Estimated by a model fitted to DFT

Calculations on a film of CsCl-type TmTl(111) on CaCu5-type YCo5(11-21) with ML-predicted r2SCAN+rVV10 yield an interface separation energy of 3.08 J/m^2. With ML-predicted r2SCAN+rVV10, we obtain for a film of cubic TaN(100) on monoclinic TaAs2(20-1) an interface separation energy of 2.13 J/m^2. Calculations on Cmcm Zr3AlN(001) on R-3m Sr2NI(0001) with ML-predicted r2SCAN+rVV10 (remark: this method failed a lab check: work of separation) yield an interface separation energy of 0.48 J/m^2. Calculations on P4/mmm FeNi(100) on Ama2 Sr2SnS4(100) with ML-predicted r2SCAN+rVV10 (remark: this method failed a lab check: work of separation) yield an interface separation energy of 1.05 J/m^2. With ML-predicted r2SCAN+rVV10, we obtain for a film of AlB2-type YSi2(10-10) on trigonal CaZn2As2(10-11) (remark: this method failed a lab check: work of separation) an interface separation energy of 0.75 J/m^2. Calculations on a film of cubic BAs(100) on anti-Ruddlesden–Popper Ca4Bi2O(001) with ML-predicted r2SCAN+rVV10 yield an interface separation energy of 1.05 J/m^2. With ML-predicted r2SCAN+rVV10, we obtain for a film of orthorhombic CaAg(010) on rock-salt LaBi(100) an interface separation energy of 0.9 J/m^2. With ML-predicted r2SCAN+rVV10, we obtain for Fm-3m YH2(111) on P63mc BeO(11-20) (remark: this method failed a lab check: work of separation) an interface separation energy of 0.9 J/m^2. Calculations on Fm-3m Rh(110) on Cmcm CaTi2O4(021) with ML-predicted r2SCAN+rVV10 yield an interface separation energy of 3.98 J/m^2. Calculations on Pnma ZrPtGe(001) on Fm-3m Au(110) with ML-predicted r2SCAN+rVV10 yield an interface separation energy of 2.81 J/m^2. With ML-predicted r2SCAN+rVV10, we obtain for a film of cubic SrHg(100) on hexagonal Co(0001) an interface separation energy of 2.27 J/m^2. With ML-predicted r2SCAN+rVV10, we obtain for a film of L21 Co2FeAl(100) on trigonal TiS2(0001) (remark: this method failed a lab check: work of separation) an interface separation energy of 2.31 J/m^2. With ML-predicted r2SCAN+rVV10, we obtain for a film of orthorhombic TcP3(100) on α-Cr2O3(10-11) an interface separation energy of 1.88 J/m^2. Calculations on P6/mmm MgB2(0001) on Fm-3m TaC(100) with ML-predicted r2SCAN+rVV10 yield an interface separation energy of 3.12 J/m^2. Calculations on Cmcm NbB(010) on Pm-3m VIr3(110) with ML-predicted r2SCAN+rVV10 yield an interface separation energy of 5.38 J/m^2. Calculations on a film of tetragonal Zr3Te(100) on tetragonal BaCu2O2(001) with ML-predicted r2SCAN+rVV10 (remark: this method failed a lab check: work of separation) yield an interface separation energy of 2.64 J/m^2.